Estimates for ideal, clean interfaces

When the TbMg(100)/CsAu(100) interface is calculated with ML-r²SCAN+rVV10 (remark: this method failed a lab check: work of separation), the work of separation (WoS) is 1.31 J/m2.